## CuP3Sr2 in P6/mmm, No. 191
ML-DFT (r2SCAN) results
bulk-to-shear modulus ratio: 1.5

## BaCaCuO6Zn in F-43m, No. 216
ML-r2SCAN+U results
bulk-to-shear modulus ratio: 2.7

## NbSSe in R3m, No. 160
ML-r2SCAN+rVV10 results
bulk-to-shear modulus ratio: 1.7

## Al4CoPtTi2 in Amm2, No. 38
ML-DFT (r2SCAN) results
bulk-to-shear modulus ratio: 1.9